formula	method	remark	effective metal work function [eV]
crystalline Hf$_3$Cd on an a-HfSiO$_4$ substrate, with 7 O/nm² at the interface	ML-DFT-r2SCAN	a learned potential made the glass; this method failed a lab check	3.82